Throughout this document, values are a machine-learned model's estimates of what the named functional would produce, not calculations or measurements. Some random noise has been added.

Evaluating the binding energy E$_{b}$ (neutral pair from neutral constituents, positive if bound) for W$_{i}$-As$_{Zr}$ in monoclinic zirconia (P2$_{1}$/c) with ML-hybrid DFT (HSE06) gives 2.9 eV.
Next is one chlorine atom in an interstitial position at the Si (001) face beneath a layer of BaGe6 (relaxed from COD 4341768) (remark: an idealized interface), where ML-DFT (r2SCAN) puts the interface segregation energy at -5.02 eV.
The entry for an interface between BaSi6 and Si (001) containing the hydrogen interstitial (remark: an idealized interface) records the ML-DFT (r2SCAN) interfacial segregation energy (energy at the preferred interface site, taking the semiconductor interior as zero) as about -1.43 eV.
The predicted work of separation (relaxed, with the impurity staying on whichever surface gives the lower energy) for Ir (111) deposited over 2.3 manganese atoms per square nanometre on baddeleyite-type ZrO2 (-111) (remark: this method failed a lab check: a work of adhesion's change between two substrates), using ML-r2SCAN+rVV10, is 1.4 J/m².
We report the ML-hybrid DFT (HSE06) binding energy Eb for neutral defects (positive means attraction) for a complex of a rhenium dopant on an indium site and a titanium dopant on an indium site (ReIn–TiIn) in CuAu-type In₀.₅Ga₀.₅As (an ordered alloy) as 0.44 eV.
